Output of a DFT surrogate for materials that may not exist.

CaMg₂Sc₂Zn₅Au₄ (P6̄m2, no. 187) was studied in ML-DFT (r2SCAN), where its reflectance at the dip minimum equals 51.5 %.

Rh₃Ag₄ (C2/m, no. 12) was studied in ML-DFT (r2SCAN), where its net magnetic moment μ equals 0.001 μB per atom.

Within ML-r2SCAN+rVV10, Rb₄Au₂IH (Cmce, no. 64) is found to have an E_coh with spin-orbit coupling of 2.36 eV atom⁻¹.

Hf3GeO8 (I-42m) was studied in ML-DFT (r2SCAN), where its electron polaron binding energy Ep equals 242 meV.

Within ML-DFT (r2SCAN), BaCu₂Si (P6₃/mmc, no. 194) is found to have an A^U of 3.3.

Dy2Mo12Al5 (I-4) was studied in ML-DFT (r2SCAN), where its V/N equals 16.9 A^3/atom.

P6₃/mmc Tb (0001) deposited on F4̄3m VFeSb (110) was studied in ML-r2SCAN+rVV10 with HSE06 band edges (remark: this method failed a lab check; 4f levels left out), where its φBp equals 0.76 eV.

La₆GeAs₅ (C2/m, no. 12) was studied in ML-r2SCAN+rVV10, where its longitudinal sound velocity equals 4.37 km s⁻¹.

a ZnSe/Al₀.₁₂₅Ga₀.₈₇₅As₀.₈₇₅P₀.₁₂₅ heterostructure, coherently strained to (110)-oriented Ge was studied in ML-HSE06 + spin-orbit coupling, where its predicted Eg(Al₀.₁₂₅Ga₀.₈₇₅As₀.₈₇₅P₀.₁₂₅) equals 1.54 eV.

Li₁₆CuSc₈B₇O₃₂ (C2, no. 5) was studied in ML-hybrid DFT (HSE06), where its largest atom-resolved magnetic moment equals 1.02 μ_B.

Within ML-DFT (r2SCAN), La₂WO₆ (P321, no. 150) is found to have a bulk modulus of 120 GPa.

a film of P6₃/mmc VP (101̄0) on P4₂/nmc HfO₂ (101) was studied in ML-r2SCAN+rVV10, where its shortest film–substrate distance equals 1.73 Å.

Within ML-DFT (r2SCAN), CaMg2S4 (Fd-3m) is found to have a largest phonon DOS gap of 15 cm-1.

Within ML-r2SCAN+rVV10, Ba₂ZnAs₂ (Ibam, no. 72) is found to have a F_vib(1000 K) of -498 meV/atom.

Mg₃BeSn₄Sb₃AsP₄ (P1, no. 1) was studied in ML-DFT (r2SCAN), where its phonon band centre equals 202 cm-1.

Within ML-DFT (r2SCAN), Ag₈BBi₂ (C2/m, no. 12) is found to have a C_abs/V of a small sphere in water (700–1350 nm) of 3.82 μm²/μm³.